Output of a DFT surrogate (not simulated directly).

* KLiTh<sub>2</sub>O<sub>5</sub> (I4/mcm), migration of the Th vacancy, ion charge: 3, path: the easiest: ML-r2SCAN on a learned potential's paths migration barrier 2.95 eV
* SrLa<sub>4</sub>Te<sub>5</sub> (C2/m): ML-DFT-HSE06 predicted bandgap 0.00 eV
* interface of InAs<sub>0.8125</sub>P<sub>0.1875</sub> with In<sub>0.3125</sub>Al<sub>0.375</sub>Ga<sub>0.3125</sub>As<sub>0.8125</sub>P<sub>0.1875</sub> grown on GaAs<sub>0.8125</sub>P<sub>0.1875</sub>(001): ML-HSE06 + SOC (remark: this method failed a lab check) valence band offset ΔE<sub>v</sub> (positive if lower in In<sub>0.3125</sub>Al<sub>0.375</sub>Ga<sub>0.3125</sub>As<sub>0.8125</sub>P<sub>0.1875</sub>) 0.42 eV
* interface of InAs with MgS<sub>0.375</sub>Se<sub>0.625</sub> grown on Ge(110): ML-HSE06 + SOC (remark: this method failed a lab check) conduction band offset ΔE<sub>c</sub> (positive if lower in InAs) 1.03 eV